| Compound | Symmetry | Method | Elastic stiffness C13 [GPa] |
|---|---|---|---|
| rhombohedral BaCa₂YAu₄ intermetallic | #166 | ML-r2SCAN meta-GGA | 33 |